1. Cs2 F6 Ir1 Rb1 [Fm-3m, no. 225]: ML-DFT (r2SCAN) electron band mass 2.16 m₀
2. Ba2 Mn1 Sb2 [Cmc2_1, no. 36]: ML-r2SCAN+rVV10 electron band mass 0.51 m₀
3. BaAgScS3 [Cmcm]: ML-DFT (r2SCAN) electron band mass 0.95 m₀
4. BaTe(BO3)2 [R3]: ML-DFT (r2SCAN) electron band mass 1.72 m₀
5. Ru(CO)3(LaF4)2·3H2O [R-3, no. 148]: ML-r2SCAN+rVV10 electron band mass 20.6 m₀
6. B4 Er1 Ga3 O12 [C2, no. 5]: ML-DFT (r2SCAN) electron band mass 0.53 m₀
7. C6H6O4Se4 [C2/c]: ML-r2SCAN+rVV10 electron band mass 2.05 m₀
8. Br12 Cl18 Hg5 Rb10 Te5 [P-1, no. 2]: ML-r2SCAN+U+rVV10 electron band mass 1.94 m₀
9. Br6 K5 Rb1 [C2/m, no. 12]: ML-r2SCAN+rVV10 electron band mass 0.37 m₀
10. Al1 B1 I3 In1 [I4/mmm, no. 139]: ML-r2SCAN+rVV10 electron band mass 0.38 m₀
11. Be2GeF8 [C2/m]: ML-r2SCAN+rVV10 electron band mass 0.88 m₀
12. glaserite-type Rb3NaRu2O8: ML-DFT (r2SCAN) electron band mass 12.2 m₀
13. La1 O8 Rb3 V2 [P-3m1, no. 164]: ML-DFT (r2SCAN) electron band mass 1.88 m₀
14. Cs1 Na1 Te4 Y2 [R-3m, no. 166]: ML-r2SCAN+rVV10 electron band mass 0.51 m₀
15. Cu2MnHfS4 [Cc]: ML-r2SCAN+rVV10 electron band mass 1.10 m₀
16. Fe3 H3 Ni2 O18 Pb2 Ti3 [R-3, no. 148]: ML-r2SCAN+U electron band mass 2.44 m₀
17. Ba1 S4 Sr3 [P6_3/m, no. 176]: ML-r2SCAN+rVV10 electron band mass 0.51 m₀
18. O9 Y1 Zr4 [P1, no. 1]: ML-DFT (r2SCAN) electron band mass 3.5 m₀
19. Hg1 S1 Se1 Zn1 [R3m, no. 160]: ML-DFT (r2SCAN) electron band mass 0.079 m₀
20. C8H11Cl2NPtSe [P-1, no. 2]: ML-r2SCAN+rVV10 electron band mass 4.0 m₀
21. Bi1 Po3 Tm1 [R3m, no. 160]: ML-r2SCAN+rVV10 electron band mass 0.194 m₀
22. Ga3 In1 N4 [Cm, no. 8]: ML-HSE06 with spin-orbit coupling where it matters, over all directions electron band mass 0.168 m₀
23. In1 Mg1 O5 Ta1 [C2/c, no. 15]: ML-DFT (r2SCAN) electron band mass 0.47 m₀
24. Hg3 K2 S8 Si2 [C2, no. 5]: ML-r2SCAN+rVV10 electron band mass 0.41 m₀
25. Br2 H3 K5 [C2/m, no. 12]: ML-r2SCAN+rVV10 electron band mass 0.76 m₀
26. Cu1 In1 Se4 Zn2 [I-4, no. 82]: ML-r2SCAN+rVV10 electron band mass 0.094 m₀
27. As3 La1 Mg3 [R-3, no. 148]: ML-HSE06 with spin-orbit coupling where it matters, over all directions electron band mass 0.60 m₀
28. InGaAl2Br8 [P-3m1]: ML-r2SCAN+rVV10 electron band mass 0.76 m₀
29. C10H40Cr2N10In6Sn2 [P-1, no. 2]: ML-r2SCAN+rVV10 electron band mass 1.61 m₀
30. EuAl2S4 [Cccm]: ML-r2SCAN+rVV10 electron band mass 0.72 m₀
31. Ca3 O16 Sr3 Ta4 [Cmcm, no. 63]: ML-DFT (r2SCAN) electron band mass 0.76 m₀
32. Cd3 Hg1 Se4 Te2 Zn2 [P-4m2, no. 115]: ML-r2SCAN+rVV10 electron band mass 0.085 m₀